At the ML-r2SCAN+rVV10 level, barium mercury telluride (Ba9Hg2Te9) (P4/mmm, #123) shows a bulk modulus B0 of 31.3 GPa. At the ML model of a dielectric-dependent hybrid + SOC level, a NaTaO3/NaSbO3 heterostructure, pseudomorphic on CaTiO3(001) (remark: this method failed a lab check) shows a barrier height for electrons going from NaTaO3 to NaSbO3 of -1.19 eV. At the ML-r2SCAN+rVV10 level, CsLi5Te3 (P42/mnm) shows an estimated band gap Eg of 2.66 eV. At the ML-r2SCAN+rVV10 level, amorphous Ta27Te54Se19 (remark: a learned potential made the glass) shows a Young modulus of 29.6 GPa. According to ML-HSE06 + SOC, ZnTe/In0.8125Al0.1875P on InP(001) (remark: this method failed a lab check) has a barrier height for holes going from ZnTe to In0.8125Al0.1875P of 0.60 eV. According to ML-r2SCAN on a learned potential's paths, Va_Ga migration in Ga (P6/mmm, #191) (path: the easiest) has a migration energy of 0.16 eV. At the ML-DFT (r2SCAN) level, LaMg4Cu2 intermetallic (P42/mnm, #136) shows an estimated band gap Eg of 0.00 eV. At the ML-r2SCAN+rVV10 level, Ag2GeO3(001) [P212121] with a TlInS2(0001) [P63/mmc] overlayer (remark: this method failed a lab check) shows an ideal work of separation (W_sep) of 0.84 J/m^2. According to ML-hybrid DFT (HSE06), Si0.53Ta0.47OxNy glass (N/(N+O) = 0.14) (remark: a learned potential made the glass) has an estimated Eg including tail states of 3.83 eV. At the ML-r2SCAN+rVV10 level, Bi2Se3(0001) [R-3m] with a RuAl2(101) [Fddd] overlayer (remark: this method failed a lab check) shows an ideal work of separation (W_sep) of 1.09 J/m^2. According to ML-r2SCAN+rVV10 with HSE06 band edges, monolayer SnS on Tl(0001) (remark: this method failed a lab check) has an n-type barrier height of 0.63 eV. According to ML-HSE06 + SOC, Zn0.5Cd0.5Te/In0.4375Al0.5625As0.9375Sb0.0625 on GaSb(001) (remark: this method failed a lab check) has a barrier height for holes going from Zn0.5Cd0.5Te to In0.4375Al0.5625As0.9375Sb0.0625 of 0.06 eV. According to ML-r2SCAN+rVV10, two-layer BiTeBr (remark: this method failed a lab check) has a work of adhesion (Wad) of 0.234 J/m^2. At the ML-r2SCAN+U and HSE06 level, Mg2SrTeO6 (P1, #1) shows a static dielectric constant ε0 of 10.6. At the ML-hybrid DFT (HSE06) level, Cd2Ga5P5Se2 (R3m, #160) shows an estimated band gap Eg of 1.80 eV. According to ML-DFT (r2SCAN), a PdSi gate electrode on a-SiO2 (remark: a learned potential made the glass; this method failed a lab check) has an effective work function of 4.37 eV. At the ML-DFT (r2SCAN) level, ScRhIr2 intermetallic (P4/mmm, #123) shows a Drude plasma energy ħΩ_p of 6.57 eV. At the ML-r2SCAN+rVV10 level, P0.91Hf0.09OxNy glass (N/(N+O) = 0.19) (remark: a learned potential made the glass) shows a Young modulus of 76 GPa. According to ML-hybrid DFT (HSE06), sodium tin telluride (Na2SnTe4) (C2/m, #12) has an estimated band gap Eg of 0.62 eV. According to ML-DFT (r2SCAN), the (111) surface plane of cobalt aluminum carbide (Co3AlC) (Pm-3m, #221) has a workfunction of 5.11 eV. At the ML model of a calculation of effective masses (r2SCAN on HSE06's structure, without spin-orbit coupling) level, BaCaHfO4 (Pnma) shows a mean hole effective mass mh* of 2.62 m_0. At the ML-DFT (r2SCAN) level, Va_Sn^{0} in Nb4Sn3 intermetallic (I-43d, #220) (Sn-rich) shows a formation energy of 2.36 eV. According to ML-r2SCAN+rVV10, the PdTe2/1L-HfS2 contact has an unrelaxed W_sep of 0.24 J/m^2. According to ML-HSE06 + SOC, an In0.5Al0.375Ga0.125As0.125P0.875/InAlP (31.25% In) heterostructure, pseudomorphic on GaAs(001) (remark: this method failed a lab check) has a barrier height for holes going from In0.5Al0.375Ga0.125As0.125P0.875 to In0.3125Al0.6875P of 0.21 eV.